Approximate values from a learned model for known or invented materials (not simulated directly)

When CaLaAu4Ga2 (space group P4mm) is calculated with ML-r2SCAN, the ε2^inter(1.5 eV) is 22.9.